Q: What does ML-r2SCAN with HSE06 band edges give for VGe2 on an InP(110) substrate (remark: this method failed a lab check)?
A: The Schottky barrier height for electrons is 0.29 eV.

Q: What does ML-r2SCAN with HSE06 band edges give for W5Si3 on a CdSe(000-1) substrate (remark: this method failed a lab check)?
A: The Schottky barrier height for electrons is 0.10 eV.

Task: estimate the ML-r2SCAN with HSE06 band edges result for AuSn on a SiGe(110) substrate (remark: this method failed a lab check).
Answer: Schottky barrier height for electrons 0.84 eV

Task: estimate the ML-r2SCAN with HSE06 band edges result for V5Si3 on an AlN(0001) substrate (remark: this method failed a lab check).
Answer: Schottky barrier height for electrons 2.40 eV

Q: What does ML-r2SCAN with HSE06 band edges give for ReO3 on a Ge(111) substrate (remark: this method failed a lab check)?
A: The Schottky barrier height for electrons is 0.47 eV.

Task: estimate the ML-r2SCAN with HSE06 band edges result for Hf3Si2 on a Ge(110) substrate (remark: this method failed a lab check).
Answer: Schottky barrier height for electrons 0.50 eV

Task: estimate the ML-r2SCAN with HSE06 band edges result for OsO2 on Si(110) (remark: this method failed a lab check).
Answer: Schottky barrier height for electrons 0.38 eV

Task: estimate the ML-r2SCAN with HSE06 band edges result for LaIr5 on a CdZnTe2(001) substrate (remark: this method failed a lab check).
Answer: Schottky barrier height for electrons 0.42 eV

Q: What does ML-r2SCAN with HSE06 band edges give for TiPdGe on β-Ga2O3(100) (remark: this method failed a lab check)?
A: The Schottky barrier height for electrons is 0.20 eV.

Task: estimate the ML-r2SCAN with HSE06 band edges result for Hf5Ga3 on H-terminated diamond(111) (remark: this method failed a lab check).
Answer: Schottky barrier height for electrons 4.80 eV

Task: estimate the ML-r2SCAN with HSE06 band edges result for TiZn3 on an O-terminated diamond(001) substrate (remark: this method failed a lab check).
Answer: Schottky barrier height for electrons 2.93 eV

Q: What does ML-r2SCAN with HSE06 band edges give for Eu on ZnO(0001) (remark: this method failed a lab check)?
A: The Schottky barrier height for electrons is -0.34 eV.

Task: estimate the ML-r2SCAN with HSE06 band edges result for V5Si3 on a GaN(000-1) substrate (remark: this method failed a lab check).
Answer: Schottky barrier height for electrons 0.61 eV

Q: What does ML-r2SCAN with HSE06 band edges give for YIr on a 3C-SiC(110) substrate (remark: this method failed a lab check)?
A: The Schottky barrier height for electrons is 0.59 eV.

Task: estimate the ML-r2SCAN with HSE06 band edges result for Hf5Si3 on Si(001), with segregated Al (remark: this method failed a lab check).
Answer: Schottky barrier height for electrons 0.33 eV

Task: estimate the ML-r2SCAN with HSE06 band edges result for YC2 on an AlP(001) substrate (remark: this method failed a lab check).
Answer: Schottky barrier height for electrons 0.46 eV